Throughout this document, values are a machine-learned model's estimates of what the named functional would produce, not calculations or measurements. Some random noise has been added.

[estimated r2SCAN+rVV10] The impurity-modified work of separation for Al(001) on HfC(110) (rock salt structure) with 4.4e14 P atoms per square centimetre between them (remark: this method has passed no lab check, and failed one on pairs that react) is about 1.78 J/m².
When Ti-ended aluminium diboride-type TiB2(0001) covered first with 10.8 atoms of Cl per square nanometre and then with Sr(001) (remark: not checked against measurements) is treated with estimated r2SCAN, the work of separation after relaxation is 0.8 J/m2.
Evaluating the relaxed adhesion energy (work per area to split the interface, minimized over which surface keeps the impurity) for Zn(0001) on orthorhombic perovskite-type LaScO3(100) with B impurities at 4.4e14 cm⁻² trapped beneath the film (remark: this method failed a lab check: a work of adhesion's change between two substrates) with estimated r2SCAN+rVV10 gives 1.3 J/m2.
This section concerns orthorhombic perovskite-type LaGaO3(100) covered first with 1.0e15 atoms/cm² of F and then with Cu(111) (remark: this method failed a lab check: a work of adhesion's change between two substrates), whose work of separation after relaxation in estimated r2SCAN+rVV10 is 1.6 J/m².
Modelling a layer of Cd(0001) on a substrate of ZrC(001) (rock salt structure) with P at a coverage of 0.60 ML sandwiched between them (remark: this method has passed no lab check, and failed one on pairs that react) with estimated r2SCAN+rVV10, one finds that the relaxed interfacial work of separation is 0.5 J/m2.
What does estimated r2SCAN give for the relaxed work of separation (cost per unit area of detaching the film, with the impurity on the more favourable face) of LaPO4(010) (monazite structure) covered first with 1/3 ML of Mg and then with Rh(111) (remark: not checked against measurements)? 0.90 J/m2.
System: Au(001) on TaC(001) (rock salt structure) with Ti at 7.6 atoms per nm² between them (remark: not checked against measurements); functional: estimated r2SCAN; work of separation: 2.4 J/m2.
For Ru(0001) on rock salt-type SrO(110) with Cl at an areal density of 8.0 nm^-2 trapped beneath the film (remark: this method failed a lab check: a work of adhesion's change between two substrates), the estimated r2SCAN+rVV10 interfacial work of separation is about 1.1 J/m².
Estimated r2SCAN puts the work of separation after relaxation for Mo(110) bonded to Sc2O3(110) (bixbyite structure) with 8.8 atoms/nm² of H in between (remark: not checked against measurements) at 0.79 J/m2.
Next is Pt(111) on andalusite-type Al2SiO5(101) with 9.3 S atoms per square nanometre between them (remark: not checked against measurements), where estimated r2SCAN puts the relaxed work of separation at 0.1 J/m2.
This section concerns TiN(001) on V2C(110) (ζ-Fe2N structure) with B at 2.7 atoms per nm² between them (remark: this method has passed no lab check, and failed one on pairs that react), whose relaxed separation energy per unit area in estimated r2SCAN+rVV10 is about 3.2 J/m².
Based on estimated r2SCAN+rVV10, the relaxed separation work for the Ag(111)/Ca-ended orthorhombic perovskite-type CaTiO3(010) boundary decorated with Cl at 0.93 monolayer coverage (remark: this method failed a lab check: a work of adhesion's change between two substrates) is estimated at 0.9 J/m².
What does estimated r2SCAN give for the work of adhesion (energy per area to part the interface into relaxed surfaces, leaving the impurity where the energy is lower) of Cr(110)/matlockite-type LaOBr(001) with O impurities at 6.8e14 cm⁻² between film and substrate (remark: not checked against measurements)? about 0.0 J/m².
As for the Ag(001)-on-MgF2(110) (rutile structure) interface carrying a sheet density of 7.1e14 B atoms per cm² (remark: not checked against measurements), the film-substrate work of separation (including relaxation, with the impurity remaining on the surface where it is more stable) with estimated r2SCAN comes out at 0.0 J/m².
What does estimated r2SCAN give for the film-substrate work of separation (including relaxation, with the impurity remaining on the surface where it is more stable) of W(110) bonded to aluminium diboride-type ScB2(10-11) with 0.92 ML of Cl in between (remark: not checked against measurements)? 1.90 J/m2.
Question: For scheelite-type SrMoO4(001) covered first with 6.0 atoms of C per square nanometre and then with Ni(111) (remark: not checked against measurements), what is the relaxed work of separation (impurity left on the energetically preferred surface) in estimated r2SCAN? Answer: 0.52 J/m².
